Estimates, from a fitted model

Each compound, then its ML-estimated high-frequency dielectric constant
Sb0.05Y2.95Ni0.5SiS7 is 6.1
SrGaBrN2 is 4.3
Sr5WO8 is 3.7
AuAs0.85Sb0.15O4 is 3.7
cubic Cd0.3Zn0.7Cr2S4 [Fd-3m, no. 227] is 7.2
Sr4Ga2Ge3Se9 is 6.7
tetragonal PbZr0.89Ti0.11O3 [P4mm, no. 99] is 5.5
Al0.64In0.1261Sn0.0039Ga0.23N is 4.6
RbGaSe2 is 4.5
Zr0.81Se1.76S0.24 is 10
Rb4H6Pd is 3.1
Nd2S2(CS3) is 6.6
CGe0.5Si0.5 is 6.9
SiHgS3 is 6.1
Mn0.15Cu0.85SeO3 is 4.3
Ti0.9Te0.1O2 is 5.9
Na3NiFeF8 is 2.1
KSc4O10 is 3.6
monoclinic CaIr(PSe4)2 [C2/c, no. 15] is 7.6
Ca3Y3Al2As4P3 is 9
MnZn2Sb2 is 16
Cd0.8Mg0.2O is 4.7
Al3IrF13 is 2.2
LiGa2F7 is 2.0